| crystal | space group | method | E [GPa] |
|---|---|---|---|
| SmCo9Si2 | I41/amd | ML-r2SCAN meta-GGA | 176 |
| ZnIn2O4 | Fddd | ML-r2SCAN meta-GGA | 138 |
| Sn2O3 | P21/m | ML-r2SCAN meta-GGA | 77 |
| potassium bismuth tungstate | I-4 | ML-r2SCAN meta-GGA | 78 |